Zr4Pd3Cu (Pmmm) was studied in ML-r2SCAN, where its interband ε2 (1.5 eV) equals 17.8.

MgAl2Si4 (C2/m) was studied in ML-r2SCAN, where its interband ε2 (1.5 eV) equals 17.0.

Within ML-r2SCAN, NbPd2Pt4 (C2/m) is found to have an interband ε2 (1.5 eV) of 46.2.

Within ML-r2SCAN, Sc2GaSi2 (P4/mbm) is found to have an interband ε2 (1.5 eV) of 26.1.

Within ML-r2SCAN, CoAuPd2 (R-3m) is found to have an interband ε2 (1.5 eV) of 25.8.

Sr2Au5Zn2 (P4/mmm) was studied in ML-r2SCAN, where its interband ε2 (1.5 eV) equals 20.9.

Within ML-r2SCAN, YMg2Ta24AlIr3 (Cmcm) is found to have an interband ε2 (1.5 eV) of 32.7.

LaCuGa3 (I4mm) was studied in ML-r2SCAN, where its interband ε2 (1.5 eV) equals 28.7.